A fitted model's guesses for possibly hypothetical materials.

Compound & Space group & Functional & Bulk resistivity × electron mean free path [×10⁻¹⁶ Ω m²] \\
\hline
Zr6Re5Ni3Pt3W3 & R3 & ML-DFT-r2SCAN & 26.1 \\
TiPdGaCu & Pmmm & ML-DFT-r2SCAN & 12.9 \\
Rb2NaAu2 & C2/c & ML-DFT-r2SCAN & 46.6 \\
Sc₃BTe & P2₁/m & ML-DFT-r2SCAN & 31.7 \\
HfIrZn & Cmcm & ML-DFT-r2SCAN & 14.3 \\
Au₄In₃ & I4/mmm & ML-DFT-r2SCAN & 14.9 \\
La3Cu4Sn2Ge2 & Immm & ML-DFT-r2SCAN & 35.0 \\
Ga2Nb3S6 & R32 & ML-r²SCAN+rVV10 & 45.2 \\
Y₂AlGe₂ & C2/m & ML-DFT-r2SCAN & 33.6 \\
CeHfN2 & R-3m & ML-DFT-r2SCAN & 13.8 \\
IrPdW₂ & Pmn2₁ & ML-DFT-r2SCAN & 11.0 \\
Cu6TcPd7 & P2 & ML-DFT-r2SCAN & 19.2 \\